Estimated by a model fitted to DFT

Task: estimate the ML-estimated HSE06 result for substitutional Y on the Ga sublattice beside Na replacing a Ga atom in beta-Ga2O3 (C2/m) (remark: shallow levels aren't counted).
Answer: transition level above valence band (0/-1) 1.29 eV

Q: What does surrogate HSE06 give for F on the N sublattice in the first coordination shell of C on the Ga sublattice in wurtzite GaN (remark: shallow levels aren't counted)?
A: The E(+1/0) − E_VBM is 3.17 eV.

Task: estimate the surrogate HSE06 result for F on S's site next to Ge on Mo's site in bulk 2H-MoS2 (remark: shallow levels aren't counted).
Answer: energy of the 0/-1 transition above the valence band top 0.31 eV

Q: What does surrogate HSE06 give for silicon on the hafnium site beside an Ag_Hf substitution in monoclinic HfO2 (remark: shallow levels aren't counted)?
A: The ε(+1/0) above the valence band maximum is 0.51 eV.

Task: estimate the estimated HSE06 result for the K_Zn-Mg_Zn pair in crystalline InGaZnO4, with Ga and Zn ordered in rows (remark: shallow levels aren't counted).
Answer: transition level above valence band (0/-1) 0.72 eV

Task: estimate the ML-estimated HSE06 result for substitutional Te on the O site adjacent to the V_O defect in θ-Al2O3 (remark: shallow levels aren't counted).
Answer: thermodynamic +4/+3 level above the valence band 0.54 eV

Task: estimate the ML-predicted HSE06 result for a nearest-neighbor pair of yttrium replacing an aluminum atom and niobium substituting for aluminum in w-AlN (remark: shallow levels aren't counted).
Answer: thermodynamic charge transition level (+2/+1) from the valence band 2.96 eV

Q: What does ML-predicted HSE06 give for Cl on P's site next to a vacancy of P in zinc-blende GaP (F-43m) (remark: shallow levels aren't counted)?
A: The thermodynamic +1/0 level above the valence band is 1.4 eV.

Task: estimate the ML-predicted HSE06 result for C replacing a Zr atom paired with F substituting for O in HfZrO4 (Pc) (an ordered alloy) (remark: shallow levels aren't counted).
Answer: ε(-3/-5) above the valence band maximum 5.11 eV

Task: estimate the ML-predicted HSE06 result for As on Hf's site next to interstitial Fe in hafnon (HfSiO4) (remark: shallow levels aren't counted).
Answer: ε(+4/+3) − E_V 0.9 eV

Q: What does estimated HSE06 give for Sr on Si's site next to vanadium (V, which isn't a vacancy) on Si's site in 4H-SiC (P63mc) (remark: shallow levels aren't counted)?
A: The (1-/0) thermodynamic transition level above the valence band edge is 1.23 eV.

Q: What does estimated HSE06 give for Sn substituting for Zn paired with Ti substituting for Zn in zinc-blende ZnS (F-43m) (remark: shallow levels aren't counted)?
A: The E(+2/+1) − E_VBM is 1.73 eV.

Q: What does estimated HSE06 give for a complex of one Li atom in an interstitial position and P at a site normally held by Si at nearest-neighbour separation in beta-Si3N4 (remark: shallow levels aren't counted)?
A: The (0/-2) level measured from the valence band maximum is 4.36 eV.

Task: estimate the surrogate HSE06 result for substitutional Sr on the Zr sublattice next to a Be atom at an interstitial site in monoclinic ZrO2 (remark: shallow levels aren't counted).
Answer: ε(+2/0) − E_V 0.87 eV

Q: What does estimated HSE06 give for interstitial F with Ga occupying one F site as its nearest neighbour in fluorite CaF2 (remark: shallow levels aren't counted)?
A: The location of ε(+4/+3) above the valence band edge is 0.6 eV.

Task: estimate the ML-estimated HSE06 result for Ge on Zn's site next to Sn on Zn's site in zincite (ZnO) (remark: shallow levels aren't counted).
Answer: ε(+1/0) above the valence band maximum 2.53 eV

Q: What does surrogate HSE06 give for a nearest-neighbor pair of Y substituting for Si and Li replacing a Zr atom in zircon (ZrSiO4) (remark: shallow levels aren't counted)?
A: The (0/-1) level measured from the valence band maximum is 0.99 eV.

Task: estimate the estimated HSE06 result for a B_C substitution paired with interstitial copper in diamond (C) (remark: shallow levels aren't counted).
Answer: 0/-1 level relative to the VBM 4.76 eV

Task: estimate the ML-HSE06 result for the Nb-on-B substitution and K occupying one B site on neighbouring sites in cubic BN (remark: shallow levels aren't counted).
Answer: ε(-1/-2) − E_V 4.94 eV

Q: What does ML-predicted HSE06 give for an extra Cr atom between lattice sites with one As atom in place of a host Si atom as its nearest neighbour in diamond cubic Si (Fd-3m) (remark: shallow levels aren't counted)?
A: The transition level above valence band (+1/0) is 1.1 eV.

Q: What does surrogate HSE06 give for N at a site normally held by O with S on the O sublattice as its nearest neighbour in quartz-type GeO2 (remark: shallow levels aren't counted)?
A: The energy of the +2/+1 transition above the valence band top is 1.32 eV.

Task: estimate the ML-predicted HSE06 result for iron replacing a germanium atom next to a hydrogen interstitial in SiGe, ordered as zinc blende (the real alloy is random) (remark: shallow levels aren't counted).
Answer: transition level above valence band (+1/0) 0.48 eV

Q: What does ML-HSE06 give for the Li_Si-Mg_Si pair in quartz (SiO2) (P3221) (remark: shallow levels aren't counted)?
A: The E(+1/0) − E_VBM is 1.52 eV.

Q: What does ML-predicted HSE06 give for a complex of silver on the magnesium site and a zinc atom occupying a magnesium site in rock-salt MgO (remark: shallow levels aren't counted)?
A: The transition level above valence band (0/-1) is 2.4 eV.